Machine-learning estimates for materials that may not exist (not calculations).

1. Hg2Sr2KAs3O12 (Pmmm, orthorhombic), temperature: 300: ML-r2SCAN direction-averaged phonon thermal conductivity of the isotopically pure crystal at 300 K from the Boltzmann transport equation with r2SCAN 1.09 W m-1 K-1
2. glassy Si0.68Ti0.2Sr0.12O1.321N0.373: ML-r2SCAN (remark: a learned potential made the glass) estimated bandgap energy with band tails included 2.30 eV